1. IrV₂Se₆ (P1̄, no. 2): ML-r2SCAN formation energy per atom -0.67 eV per atom
2. bilayer MnBi₂Se₄: ML-r2SCAN+rVV10 (remark: this method failed a lab check) work of adhesion 0.296 J m⁻²
3. amorphous Si56La23Ti21 oxide: ML-r2SCAN (remark: a learned potential made the glass) E_form -3.15 eV per atom
4. C15H18O3S2 (Cc), C migration by the vacancy mechanism, charge: 2, path: the easiest: ML-HSE06 on a learned potential's paths migration barrier E_m 0.93 eV
5. B-ended ReB₂(0001) (rhenium diboride structure)/AgMg(110) interface: ML-r2SCAN+rVV10 (remark: this method failed a lab check) interfacial work of separation 1.98 J m⁻²
6. LaScSi₄ (Pbam, no. 55): ML-r2SCAN bare plasma frequency ω_pl 3.11 eV
7. amorphous As22Ge32S36Se10: ML-r2SCAN+rVV10 (remark: a learned potential made the glass) elastic modulus (E) 26.7 GPa
8. Nb₃W–a-Al₂O₃ interface: ML-r2SCAN (remark: a learned potential made the glass) work of separation W_sep without relaxation 2.82 J m⁻²